# ML estimates

ML-r2SCAN+rVV10 gives orthorhombic Hf3AlN(001) deposited on tetragonal tin dioxide (101) an interface dipole of -1.61 eV. ML-r2SCAN predicts that Ce1 O8 Ti3 (space group #1) has a largest shear thickness coupling k2 of 9.8 %. ML-r2SCAN predicts that Y8Se3S4 (space group Pmna) has a resistivity times mean free path along worst axis of 45.6 ×10⁻¹⁶ Ω m². ML-r2SCAN predicts that C1 Fe2 P1 Sc1 (space group #47) has an elastic constant (C13) of 78 GPa. ML-r2SCAN and r2SCAN+rVV10 predicts that Be2 P2 S6 (space group #12) has a birefringence of 0.496. ML-r2SCAN predicts that Mo8 Nb5 Rh3 W8 (space group #38) has a cohesive energy with spin-orbit coupling of 6.58 eV/atom. ML-r2SCAN predicts that As1 O6 Ra2 Sr1 (space group #2) has a states at Fermi level with spin-orbit coupling of 0.509 per eV per atom. ML-r2SCAN+rVV10 predicts that H4 Mg1 Se1 Tl4 (space group #15) has a cohesive energy with spin-orbit coupling of 2.30 eV/atom. ML-r2SCAN gives ScCo12F6 (space group R-3m) a vibrational free energy (100 K) of 40.9 meV/atom. ML-HSE06 predicts that Mn replacing Ge in GeS2 (germanium(IV) sulfide) (space group #14) (remark: further charges may be stable) has a transition level below conduction band (0/-1) of 2.03 eV. ML-r2SCAN+U and HSE06 predicts that Cu3CrO4 (space group F222) has a largest shear thickness coupling k2 of 0.8 %. ML-r2SCAN predicts that Cd1 Cu2 Ge1 S3 Te1 (space group #8) (at 300 K) has a median free path (heat carriers) of 115 nm. ML-r2SCAN+rVV10 with HSE06 band edges gives interstitial Se in WSeS (space group P63mc) (in the growth that favours it most) (remark: further charges may be stable) a formation energy with Fermi level at valence band top (charge +1) of 4.28 eV. ML-r2SCAN+rVV10 shifted to the HSE06 gap predicts that HgBr (space group I4/mmm) has an estimated onset above band gap of 0.571 eV. ML-r2SCAN gives Cu2 Pd1 Y3 (space group #65) an interband ε2 (3 eV) of 6.00. ML-r2SCAN+U predicts that Ba2 Ca1 Cr2 F14 (space group #13) has an elastic constant (C33) of 87 GPa.